Estimates, from a fitted model

Table. ML-estimated forbidden gap [eV].
Rb0.95K0.05Br 6.95
Ge3 Mg6 P8 1.75
IrSnTe 0.65
MoN$_{0.15}$S$_{0.85}$Cl$_{3}$ 1.74
Ge2H 1.43
Al0.61B0.39N 5.92
CaBe2Sb2 0.69
Be0.95Mn0.05Te 2.54